Surrogate-model predictions for real and hypothetical materials (not simulated directly):

Compound, Space group, System, Functional, Remark, Result
monoclinic Mg3I5, C2/m, -, ML-r2SCAN, -, r2SCAN electronic dielectric constant 4.12
"InGaAs (In fraction 0.6875)–InAlP (In fraction 0.8125) heterointerface, coherently strained to (001)-oriented GaAs0.625Sb0.375", -, -, ML-HSE06 with spin–orbit coupling, this method failed a lab check, CBO (In0.8125Al0.1875P − In0.6875Ga0.3125As) 0.67 eV
rhombohedral Si14AuS2, R-3, "one gold and one silicon atom with their lattice sites swapped, charge: 0", ML-r2SCAN, -, close anti-site pair energy 1.07 eV
orthorhombic Nb15AgAs2Se10, Amm2, -, ML-r2SCAN, -, heat of formation -0.75 eV per atom
monoclinic ordered La2Se2.5S0.5, C2/m, -, ML-r2SCAN, without LO-TO splitting, highest phonon wavenumber at q = 0 (without LO–TO splitting) 227 cm^-1
monoclinic SrInF5, C2/c, -, ML-r2SCAN, -, electron effective mass 0.63 m0
CaPdAl2, Cmcm, "neutral Ca vacancy, Ca-rich", ML-r2SCAN, -, defect formation enthalpy ΔHf 2.70 eV
trigonal Mg3Te2I2, P-3m1, (10-11) slab, ML-r2SCAN+rVV10, -, E_vac − E_VBM 5.62 eV
Ga(010) deposited on Na2O(110), -, -, ML-r2SCAN+rVV10 with HSE06 band edges, -, electron Schottky barrier 0.41 eV
triclinic discandium trisulfide (Sc2S3), P-1, hydrogen in an interstitial position, ML-HSE06, further charges may be stable, (0/+1) thermodynamic transition level above the valence band edge 2.13 eV
RuAl(110) on PbO(001) (litharge structure), -, -, ML-r2SCAN+rVV10 with HSE06 band edges, -, electron Schottky barrier 0.66 eV
tetragonal La11GeTeAs2Pd5, I-4, -, ML-r2SCAN+rVV10, -, Drude plasma energy ħΩ_p 1.50 eV